Predictions of a model fitted to DFT (not calculations)

Compound	Theory	Remark	Result
Ge0.90625Sn0.09375/Cd0.25Mg0.75S on GaAs(110)	ML-HSE06 + SOC	this method failed a lab check	conduction-band edge of Cd$_{0.25}$Mg$_{0.75}$S above that of Ge$_{0.90625}$Sn$_{0.09375}$ 0.35 eV
In$_{0.25}$Ga$_{0.75}$As/Hg$_{0.6875}$Cd$_{0.3125}$S heterojunction (substrate: InP(001))	ML-HSE06 + SOC	this method failed a lab check	conduction-band edge of Hg$_{0.6875}$Cd$_{0.3125}$S above that of In$_{0.25}$Ga$_{0.75}$As -0.59 eV